Surrogate-model predictions

According to ML-predicted HSE06, the Co–Na complex (Coᵢ–Naᵢ) in o-hafnia (space group Pca2₁) (remark: shallow levels aren't counted) has a transition level below conduction band (+4/+3) of 4.62 eV.
According to estimated HSE06, the C–Ca complex (C_La–Ca_La) in rhombohedral perovskite LAO (remark: shallow levels aren't counted) has a transition level below conduction band (+3/+2) of 5.16 eV.
At the surrogate HSE06 level, the Ge–Mg complex (Ge_Si–Mg_C) in 4H-silicon carbide (remark: shallow levels aren't counted) shows a transition level below conduction band (0/-1) of 1.61 eV.
At the estimated HSE06 level, the Ba–Mn complex (Ba_Zr–Mn_Zr) in m-zirconium dioxide (remark: shallow levels aren't counted) shows a transition level below conduction band (0/-1) of 3.5 eV.
At the estimated HSE06 level, the Bi–Fe complex (Bi_Si–Feᵢ) in zinc-blende Si₀.₅Ge₀.₅ (alloy with ordered site occupancy) (remark: shallow levels aren't counted) shows a transition level below conduction band (+1/-1) of 0.12 eV.